Values estimated by a neural network for known or invented materials

According to ML-r2SCAN+rVV10, K₁₆Hf₈Br₃₅Cl₈F₅ (space group P2₁/c) has a me* of 11.2 m_e.
According to an ML model of a dielectric-dependent hybrid + SOC, a β-(AlₓGa₁₋ₓ)₂O₃ (x = 0.375)/β-AlGaO₃ heterostructure (substrate: β-Al₁.₂₅In₀.₂₅Ga₀.₅O₃(001)) (remark: this method failed a lab check) has a valence band offset (β-Al₀.₇₅Ga₁.₂₅O₃ relative to β-AlGaO₃) of 0.06 eV.
At the ML-DD-r2SCANH with spin-orbit coupling level, LiAg₃Ti₂Se₆ (space group P31m) shows an estimated Eg of 0.97 eV.
At the ML-DFT (r2SCAN) level, a largely disordered HfCu/amorphous Al₂O₃ gate stack (remark: a learned potential made the glass) shows a work per unit area to separate the interface without relaxation of 3.76 J m-2.
According to ML-DFT (r2SCAN), KNaBeF₄ (space group P2₁/m) has an effective mass (holes) of 7.0 m_e.
According to ML-r2SCAN+D3, amorphous As23Sb21Si19Te37 (remark: a learned potential made the glass) has an estimated Eg (without band tails) of 1.13 eV.
At the ML-DFT (r2SCAN) level, Cu₃NbO (100) (space group Pm3̄m) shows a specific surface energy of 1.23 J m-2.
According to ML-r2SCAN+U, Mn₃Fe₅WO₁₅ (space group R3) has a formation energy from the elements of -1.82 eV per atom.
At the ML-DFT (PBEsol) level, Hf₈NbFe₂Sn₂ (space group P3m1) shows a modulus of rigidity (G) of 54 GPa.
At the ML-r2SCAN+rVV10 level, 1L BiOBr on a VTe₂ electrode shows an energy per unit area to separate the interface into unrelaxed slabs of 0.23 J m-2.
At the ML-r2SCAN+rVV10 with HSE06 band edges level, monolayer MoS2 on Sb(0001) (remark: this method failed a lab check) shows a Schottky barrier Φn of 0.21 eV.
At the ML-DFT (r2SCAN) level, La₂Ag₄Au₃Rh (space group P4̄m2) shows a plasma frequency of 3.54 eV.